The following values are all machine-learning estimates of the named functional's results, rather than calculations or measurements. Some random noise has been added.

The relaxed separation work obtained with surrogate r2SCAN+rVV10 for a layer of Co(0001) on a substrate of LiF(001) (rock salt structure) with Cr at 0.42 monolayer coverage sandwiched between them (remark: this method failed a lab check: a work of adhesion's change between two substrates) is 1.0 J/m2.
Property: relaxed interfacial work of separation; system: the interface between In(101) and anti-CdI2-type Ta2C(0001) containing 1 ML of F (remark: this method has passed no lab check, and failed one on pairs that react); surrogate r2SCAN+rVV10 value: 0.8 J/m².
Question: For an interface holding B impurities at 3.8e14 cm⁻² between Pt(001) and X1 oxyorthosilicate-type La2SiO5(100) (remark: not checked against measurements), what is the relaxed interfacial work of separation in surrogate r2SCAN? Answer: 0.8 J/m2.
Evaluating the relaxed separation energy per unit area for the Ti(0001)/SnO2(110) (rutile structure) boundary decorated with a sheet density of 9.3e14 H atoms per cm² (remark: not checked against measurements) with surrogate r2SCAN gives 5.42 J/m².
Checked the surrogate r2SCAN+rVV10 relaxed separation work (lower of the values for leaving the impurity on the film or on the substrate) for the Pd(001)/rutile-type RuO2(100) stack with 0.64 ML of S between the layers (remark: this method has passed no lab check, and failed one on pairs that react) and got 0.74 J/m2.
Question: For the Au_i defect and the Pd interstitial in adjacent positions in the bixbyite Y2O3 lattice (remark: all defects neutral), what is the defect-pair binding energy in surrogate HSE06? Answer: about 3.22 eV.
Density functional theory with surrogate r2SCAN puts the segregation energy (dopant energy at the best interface site minus that inside the semiconductor) for the HfSi2/Ge(001) interface with a single Au interstitial (remark: an idealized interface) at -3.0 eV.
Our surrogate r2SCAN+rVV10 estimate of the relaxed work of separation (cost per unit area of detaching the film, with the impurity on the more favourable face) for the Pt(111)-on-rutile-type SnO2(101) interface carrying O at an areal density of 10.1 nm^-2 (remark: this method failed a lab check: a work of adhesion's change between two substrates) is 1.3 J/m².
Note that the surrogate r2SCAN interface segregation energy for interstitial Au where Lu meets Si(001) (remark: an idealized interface) is -3.8 eV.
In the case of the nearest-neighbour pair of Sb occupying one Se site and a single Ag adatom in monolayer WSe2, the defect-pair binding energy (all species neutral, positive for attraction) from surrogate HSE06 is about 2.07 eV.
Within the surrogate r2SCAN+rVV10 approximation, the impurity-modified work of separation for In(101) on VN(001) (rock salt structure) with Si at a coverage of 1.36 ML where the two meet (remark: this method has passed no lab check, and failed one on pairs that react) takes the value 1.1 J/m2.
For a system consisting of a defect pair in silicon with Au at a site normally held by Si next to a single La atom replacing Si, the surrogate HSE06 pair binding energy (energy of the isolated neutral defects minus that of the neutral pair) is about 1.69 eV.
Going by surrogate HSE06, the pairing energy (isolated neutral defects minus neutral pair, positive if bound) for the Ta_Ge substitutional defect and the Cu interstitial in adjacent positions in the SiGe (F-43m) lattice should be 0.6 eV.
For a single Ta interstitial in the first coordination shell of Sb at a site normally held by O in TiO2 (I41/amd), surrogate HSE06 gives the defect-pair binding energy (all species neutral, positive for attraction) as about 1.76 eV.
Within surrogate r2SCAN, the segregation energy (best interface site versus semiconductor bulk, negative values favour pile-up) for a single Ag interstitial at the interface between Sc and Si(001) (remark: an idealized interface) comes to -2.7 eV.
Method: surrogate HSE06; property: pair binding energy (neutral charge states, negative if unbound); structure: Co substituting for Ce with interstitial W as its nearest neighbour in fluorite CeO2; value: 4.6 eV.
